Machine-learning estimates for materials that may not exist (not first-principles results):

ML-r2SCAN predicts that Sr2SiO4 (space group Pnma) (at T = 300 K) has a median lifetime (heat carriers) of 10.8 ps.
ML-r2SCAN predicts that Ag4TiS4 (space group I-42m) (at T = 300 K) has a median lifetime (heat carriers) of 6.3 ps.
ML-r2SCAN predicts that BaMg2CrN4 (space group Pmn21) (at 300 K) has a median lifetime (heat carriers) of 22.5 ps.
ML-r2SCAN predicts that Cs2CdZnS4 (space group Pmn21) (at 300 K) has a median lifetime (heat carriers) of 9.4 ps.
ML-r²SCAN+U predicts that Ca2CoSi2O7 (space group P-421m) (at 300 K) has a median lifetime (heat carriers) of 1.83 ps.
ML-r²SCAN+U gives ZnNi2O4 (space group I41/a) (at T = 300 K) a median lifetime (heat carriers) of 26.4 ps.
ML-r2SCAN predicts that NaLiYF5 (space group P21/c) (at T = 300 K) has a median lifetime (heat carriers) of 4.14 ps.
ML-r²SCAN+rVV10 predicts that Ag2Al2TeS3 (space group C2) (at T = 300 K) has a median lifetime (heat carriers) of 6.1 ps.
ML-r2SCAN gives Cr2In2Te3S3 (space group C2/m) (at T = 300 K) a median lifetime (heat carriers) of 32.7 ps.
ML-r²SCAN+rVV10 predicts that Sr3CaO4 (space group Cmmm) (at 300 K) has a median lifetime (heat carriers) of 17.7 ps.
ML-r2SCAN predicts that K2Ti6O13 (space group C2/m) (at T = 300 K) has a median lifetime (heat carriers) of 5.1 ps.
ML-r²SCAN+rVV10 gives Zn7Ga16SiSe32 (space group P21) (at T = 300 K) a median lifetime (heat carriers) of 45 ps.
ML-r2SCAN gives CaLa2Sn2O8 (space group P-3) (at 300 K) a median lifetime (heat carriers) of 8.2 ps.
ML-r2SCAN gives SrCa5P4 (space group P-3m1) (at 300 K) a median lifetime (heat carriers) of 4.5 ps.
ML-r2SCAN predicts that CaInO(BO3) (space group Ccc2) (at T = 300 K) has a median lifetime (heat carriers) of 7.8 ps.
ML-r2SCAN predicts that Rb3SnSi3O9F (space group C2/m) (at T = 300 K) has a median lifetime (heat carriers) of 3.57 ps.
ML-r2SCAN gives Mg3ZnAg8Ge4S16 (space group Pmc21) (at T = 300 K) a median lifetime (heat carriers) of 10.5 ps.
ML-r2SCAN predicts that Sr2Sb2O5 (space group P21/m) (at T = 300 K) has a median lifetime (heat carriers) of 14.4 ps.
ML-r²SCAN+rVV10 gives CdZn3Be4Se8 (space group P-42m) (at T = 300 K) a median lifetime (heat carriers) of 43 ps.
ML-r²SCAN+rVV10 gives Y2Se2O (space group C2/m) (at T = 300 K) a median lifetime (heat carriers) of 10.5 ps.
ML-r2SCAN predicts that CaAlO(BO3) (space group Ccc2) (at T = 300 K) has a median lifetime (heat carriers) of 6.4 ps.
ML-r²SCAN+rVV10 gives K3ZrCu11W3S15 (space group P21) (at T = 300 K) a median lifetime (heat carriers) of 8.2 ps.
ML-r²SCAN+rVV10 predicts that Cd3SiS5 (space group I4/mcm) (at T = 300 K) has a median lifetime (heat carriers) of 10.6 ps.
ML-r²SCAN+U gives AgTi3O8 (space group C2/m) (at T = 300 K) a median lifetime (heat carriers) of 4.02 ps.